Machine-learning estimates, not calculations

Calculations on a vacancy on the Si site beside Zn replacing a Si atom in zircon-type HfSiO4 with ML-predicted HSE06 (remark: shallow levels aren't counted) yield a -3/-6 thermodynamic level (from VBM) of 3.67 eV. Calculations on the Cl_i-Li_i complex in germanium with ML-estimated HSE06 yield a binding energy (positive if they attract) (Cl_i(0) + Li_i(+1) → Cl_i–Li_i(+1)) of 0.29 eV.